Estimates from a network trained on simulations for materials that may not exist:

ML-r²SCAN gives La2Ru6Ge3 in P-62m a percentage of solar radiation absorbed by an opaque slab of 39.6 %.
ML-r²SCAN predicts that Y2Rh5MnGe2 in P4/mbm has a percentage of solar radiation absorbed by an opaque slab of 44.4 %.
ML-r²SCAN gives CaY₂Al in No. 123 a percentage of solar radiation absorbed by an opaque slab of 42.3 %.
ML-r²SCAN gives Sc₆Ru₅In in No. 42 a percentage of solar radiation absorbed by an opaque slab of 43.8 %.
ML-r²SCAN predicts that UNiGa in P63/mmc has a percentage of solar radiation absorbed by an opaque slab of 41.1 %.
ML-r²SCAN predicts that ErHfTaAl₄Co in No. 99 has a percentage of solar radiation absorbed by an opaque slab of 44.4 %.
ML-r²SCAN predicts that SrCaAu₂Al₄ in No. 38 has a percentage of solar radiation absorbed by an opaque slab of 43.2 %.
ML-r²SCAN predicts that Y₃Mg₄Zn₇ in No. 12 has a percentage of solar radiation absorbed by an opaque slab of 33.1 %.
ML-r²SCAN gives Ca₂Ta₂₀Zn₈Os₇Au₁₅ in No. 47 a percentage of solar radiation absorbed by an opaque slab of 42.2 %.
ML-r²SCAN gives Ti₂CuSn in No. 38 a percentage of solar radiation absorbed by an opaque slab of 47.8 %.
ML-r²SCAN predicts that BaLa3 in Fm-3m has a percentage of solar radiation absorbed by an opaque slab of 31.0 %.
ML-r²SCAN predicts that TiNb2V2P3Rh4Se6 in P-1 has a percentage of solar radiation absorbed by an opaque slab of 51.8 %.
ML-r2SCAN+rVV10 predicts that PdSSe4 in C2/m has a percentage of solar radiation absorbed by an opaque slab of 51.5 %.
ML-r²SCAN gives CeNiPb in Pnma a percentage of solar radiation absorbed by an opaque slab of 48.5 %.
ML-r²SCAN gives YbMn₄Ga₈ in No. 139 a percentage of solar radiation absorbed by an opaque slab of 40.0 %.
ML-r²SCAN gives Ta₂V₄C₃P₃ in No. 15 a percentage of solar radiation absorbed by an opaque slab of 43.8 %.
ML-r²SCAN gives Ca₃Pd₈Ag in No. 160 a percentage of solar radiation absorbed by an opaque slab of 37.5 %.
ML-r2SCAN+rVV10 predicts that HfFeAs₂ in No. 129 has a percentage of solar radiation absorbed by an opaque slab of 39.9 %.
ML-r²SCAN gives Ca₃Mg₈Ga₃ in No. 71 a percentage of solar radiation absorbed by an opaque slab of 27.8 %.
ML-r2SCAN+rVV10 predicts that Y₁₂Te₃As₇S₁₂ in No. 6 has a percentage of solar radiation absorbed by an opaque slab of 64.7 %.
ML-r²SCAN predicts that NiTePdSe in No. 194 has a percentage of solar radiation absorbed by an opaque slab of 32.7 %.
ML-r²SCAN gives VIn2CoIr2 in P1 a percentage of solar radiation absorbed by an opaque slab of 41.7 %.
ML-r²SCAN gives Ti2PdAu3In4 in P-4m2 a percentage of solar radiation absorbed by an opaque slab of 42.8 %.
ML-r²SCAN predicts that La15Al4Ga8Au3 in P63/mmc has a percentage of solar radiation absorbed by an opaque slab of 40.1 %.
ML-r²SCAN gives SbBa9V2 in P4/mmm a percentage of solar radiation absorbed by an opaque slab of 50.1 %.
ML-r²SCAN predicts that Al₂Mg₃Pd₄ in No. 164 has a percentage of solar radiation absorbed by an opaque slab of 26.5 %.
ML-r²SCAN predicts that Zn₈Mg₂Al in No. 44 has a percentage of solar radiation absorbed by an opaque slab of 16.9 %.
ML-r²SCAN gives Sr₃SiIr₂O₉ in No. 194 a percentage of solar radiation absorbed by an opaque slab of 80.4 %.
ML-r²SCAN gives Ba₂PdGa₇ in No. 99 a percentage of solar radiation absorbed by an opaque slab of 37.1 %.
ML-r²SCAN gives Mg₄Pd₃Ag in No. 166 a percentage of solar radiation absorbed by an opaque slab of 18.1 %.
ML-r²SCAN gives Mg5Au6Ag in Immm a percentage of solar radiation absorbed by an opaque slab of 15.2 %.
ML-r²SCAN gives ZrV₅ in No. 65 a percentage of solar radiation absorbed by an opaque slab of 41.8 %.